Estimates, from a fitted model

For each compound: ML-estimated enthalpy of formation [eV/atom]; ML-estimated melting temperature T_m [kelvins]; ML-estimated atomic volume [Å³]
Co13Lu is -0.08 1664 12.31
B2CaO7W is -2.67 1369 11.32
Co2CuHfO6 is -1.93 1692 9.97
Cl6Cs2RbTb is -2.48 1147 36.3
NaTe is -0.80 820 32.0
VYb0.6C0.9 is -0.55 2179 13.09
CdF7HfLi is -3.37 1110 12.88
Bi0.7Sb0.3 is -0.01 628 34.2
ScMo2 is -0.06 2212 17.98
BiS0.28Se0.72I is -0.37 800 31.5
O6Rh2Te is -1.04 1557 10.85
Cu8GeO6 is -0.81 1330 12.47
EuH4Na is -0.48 790 13.25
V3P is -0.70 2034 12.65
TlCuO is -0.59 937 18.45
CsLi0.0672Ag0.7728Cl3 is -1.36 609 29.4
NdO4 is -1.97 1265 13.50
Ga12W is -0.08 659 17.46
HfN2Sc is -2.10 3378 11.41
Yb2Hf2MgO8 is -3.71 2427 12.19
Al2CuS4 is -1.10 1358 17.81
CdGd2O4 is -3.07 2089 15.29
NaSi2 is -0.05 954 21.4
Nd6Se15SiSr4 is -2.04 1637 26.4